# Surrogate-model predictions for real and hypothetical materials (not simulated directly)

Calculations on a Ba2HfS4(110)/trigonal La2O3(0001) stack, coincidence cell 3 with ML-r2SCAN+rVV10 with HSE06 band edges yield a valence offset (film less substrate) of 1.12 eV.
With ML-r2SCAN with HSE06's shift, we obtain for non-crystalline germanium-arsenic-tellurium-selenium (17 at.% Ge, 12 at.% As, 11 at.% Te and 60 at.% Se) (remark: a learned potential made the glass; this method failed a lab check) an estimated Tauc gap of 1.49 eV.
Calculations on the As_{S} defect in lithium hexathiohypodiphosphate [P-3m1] with ML-r2SCAN with HSE06 band edges (remark: further charges may be stable) yield a transition level above valence band (0/-1) of 1.81 eV.
Calculations on P213 HfOTe(110) on R-3m Sr2NI(10-14) with ML-r2SCAN+rVV10 with HSE06 band edges yield a valence offset (film less substrate) of -0.04 eV.